Predictions of a model fitted to DFT for materials that may not exist

* magnesium titanium oxide (MgTiO₃) in R3̄: ML-PBE0 (remark: without LO-TO splitting) top optical phonon 724 cm⁻¹
* strontium manganese tungsten oxide (SrMnWO₆) in P2₁/c: ML-r²SCAN (remark: without LO-TO splitting) top optical phonon 864 cm⁻¹
* PbMg(AsO4)2 in I-4m2: ML-r²SCAN (remark: without LO-TO splitting) top optical phonon 902 cm⁻¹
* RbPb₄As₃O₁₂ in P6₃: ML-r²SCAN+rVV10 (remark: without LO-TO splitting) top optical phonon 866 cm⁻¹
* dysprosium tantalum sulfide (Dy₂Ta₃S₆) in P6₃/mcm: ML-r²SCAN (remark: without LO-TO splitting) top optical phonon 396 cm⁻¹
* K4Zr5Ti2O16 in P-31m: ML-r²SCAN (remark: without LO-TO splitting) top optical phonon 785 cm⁻¹
* SnBiBaKO₆ in F4̄3m: ML-r²SCAN (remark: without LO-TO splitting) top optical phonon 696 cm⁻¹
* NaBaP₃Tl₆N₃H₃ in C2/m: ML-r²SCAN (remark: without LO-TO splitting) top optical phonon 2609 cm⁻¹
* GdSb3O9 in P3: ML-r²SCAN (remark: without LO-TO splitting) top optical phonon 803 cm⁻¹
* tantalum vanadium germanide (Ta₄VGe₃) in I4/mcm: ML-r²SCAN (remark: without LO-TO splitting) top optical phonon 330 cm⁻¹
* Ba₄Mg₂AsGa in P2/m: ML-r²SCAN+rVV10 (remark: without LO-TO splitting) top optical phonon 200 cm⁻¹
* magnesium aluminum chloride (MgAlCl₄) in P1̄: ML-r²SCAN+rVV10 (remark: without LO-TO splitting) top optical phonon 515 cm⁻¹
* CrO3 in Ama2: ML-r²SCAN+rVV10 (remark: without LO-TO splitting) top optical phonon 1084 cm⁻¹
* cadmium manganese selenide (Cd₅MnSe₆) in C2/m: ML-r²SCAN (remark: without LO-TO splitting) top optical phonon 175 cm⁻¹
* K6Co2O5 in R3m: ML-r²SCAN (remark: without LO-TO splitting) top optical phonon 660 cm⁻¹
* magnesium zinc phosphide (Mg₂Zn₂P₃) in C2/m: ML-r²SCAN+rVV10 (remark: without LO-TO splitting) top optical phonon 406 cm⁻¹
* zinc hafnium oxide (Zn₂HfO₄) in Pm: ML-r²SCAN (remark: without LO-TO splitting) top optical phonon 713 cm⁻¹
* barium calcium magnesium silicide (BaCaMg₂Si₂) in P4mm: ML-r²SCAN (remark: without LO-TO splitting) top optical phonon 304 cm⁻¹
* AlCuGeAs₄ in I4̄: ML-r²SCANh (remark: without LO-TO splitting) top optical phonon 348 cm⁻¹
* As₂SeO₄ in P1̄: ML-r²SCAN+U (remark: without LO-TO splitting) top optical phonon 828 cm⁻¹
* NbTiMg₂O₅N in Pbca: ML-r²SCAN (remark: without LO-TO splitting) top optical phonon 899 cm⁻¹
* GaInBa₃Sb₂F₂₀ in P3m1: ML-r²SCAN (remark: without LO-TO splitting) top optical phonon 619 cm⁻¹
* strontium bismuth telluride (SrBi₂Te₄) in R3̄m: ML-r²SCAN (remark: without LO-TO splitting) top optical phonon 157 cm⁻¹
* lead sulfide (Pb₅S₇) in C2/m: ML-r²SCAN+rVV10 (remark: without LO-TO splitting) top optical phonon 348 cm⁻¹
* intermetallic PdSr in Pm3̄: ML-r²SCAN (remark: without LO-TO splitting) top optical phonon 136 cm⁻¹
* Ga₁₃Be₂Ta₃B₂C in P3m1: ML-r²SCAN (remark: without LO-TO splitting) top optical phonon 836 cm⁻¹
* Sr2TiO4 in P4322: ML-r²SCAN (remark: without LO-TO splitting) top optical phonon 754 cm⁻¹
* cesium gadolinium zinc telluride (CsGdZnTe₃) in Cmcm: ML-r²SCAN+rVV10 (remark: without LO-TO splitting) top optical phonon 185 cm⁻¹
* strontium chromium oxide (Sr₄Cr₃O₉) in P1: ML-r²SCAN+U (remark: without LO-TO splitting) top optical phonon 724 cm⁻¹
* ZrMnBe2AlSe2F9 in P-4m2: ML-r²SCAN (remark: without LO-TO splitting) top optical phonon 860 cm⁻¹
* Ba2CeZnS5 in Cmc21: ML-r²SCAN (remark: without LO-TO splitting) top optical phonon 341 cm⁻¹
* cesium sodium copper oxide (CsNa₂CuO₂) in I4/mmm: ML-r²SCAN+U (remark: without LO-TO splitting) top optical phonon 621 cm⁻¹